Crystal  Space group  Case  Theory  Remark  Result
BiAl4Lu3KCs3O14  No. 4  -  ML-HSE06  -  static k value 11.9
YC2O6  No. 122  -  ML-r²SCAN  -  enthalpy of formation -2.02 eV atom⁻¹
amorphous SiO2–La2O3 (75.8 mol% SiO2, 24.2 mol% La2O3)  -  -  an ML model of a learned potential  -  density 4.00 g/cc
orthorhombic CaKF3  No. 62  Sn_{Ca} center  ML-HSE06  further charges may be stable  transition level ε(+/0) measured from the VBM 5.00 eV
BaMg2Zn  Cmcm  -  ML-r²SCAN  -  room-temperature resistivity 42.1 μΩ cm
body-centered cubic Na(110)/zircon-type CaCrO4(100) Schottky contact  -  -  ML-r²SCAN+rVV10 with HSE06 band edges  this method failed a lab check  n-type barrier height 0.25 eV
In(SeO3)(OH)  P-1  F on O's site  ML-r²SCAN with HSE06 band edges  further charges may be stable  transition level ε(0/-) measured from the VBM 3.50 eV
AlCdSbTe  No. 31  -  ML-rev-vdW-DF2  -  predicted bandgap 0.94 eV
KGaCl4  Pnma  -  ML-r²SCAN+rVV10  without LO-TO splitting  maximum zone-center phonon frequency (no LO-TO splitting) 399 cm^-1
AgLa2CsSe4  No. 63  -  ML-HSE06  -  predicted bandgap 2.12 eV
HfCrAl18Y9Ca3O48  No. 1  -  ML-r²SCAN+U  -  m_h* 12.9 m_0
cubic LaH2(110) on a rhombohedral InSe(0001) substrate  -  -  ML-r²SCAN+rVV10  this method failed a lab check  work of separation 1.08 J m-2
Sr15Cu8Ir8BiO48  P1  -  ML-r²SCAN+U  -  elastic shear modulus 51 GPa
LaO3H3  No. 176  -  ML-r²SCAN  without LO-TO splitting  maximum zone-center phonon frequency (no LO-TO splitting) 3775 cm^-1
ordered ScGa0.5Al0.5  No. 38  -  ML-r²SCAN  -  bulk modulus K 80 GPa
YGaMoO6  P42nm  -  ML-HSE06  -  predicted bandgap 2.81 eV